# Output of a DFT surrogate (not first-principles results)

Ba2Sr2Tl2Bi4S11 (P1) by ML-r²SCAN+rVV10 and r²SCAN → polaron binding energy for electrons 36 meV
monoclinic InSbSe₃ (C2/m, #12) by ML-r²SCAN+rVV10 and r²SCAN → polaron binding energy for electrons 16 meV
orthorhombic Cu₂K₄Te₂S (Pbcn, #60) by ML-r²SCAN+rVV10 and r²SCAN → polaron binding energy for electrons 30 meV
Mg2AlTaO6 (R3) by ML-r2SCAN meta-GGA → polaron binding energy for electrons 359 meV
trigonal Pb₂BO₃Br (P321, #150) by ML-r2SCAN meta-GGA → polaron binding energy for electrons 121 meV
monoclinic Tl₃KH₄O₄ (P2₁/m, #11) by ML-r2SCAN meta-GGA → polaron binding energy for electrons 96 meV
hexagonal CaRbH₃ (P6₃/mmc, #194) by ML-r2SCAN meta-GGA → polaron binding energy for electrons 183 meV
monoclinic Eu₂Ca₃Ba₄F₁₈ (P2₁/m, #11) by ML-r2SCAN meta-GGA → polaron binding energy for electrons 173 meV